CdBaSiSe4 in Ama2 | ML-r²SCAN+rVV10, averaged at 300 K | mean hole mass: 1.08 mₑ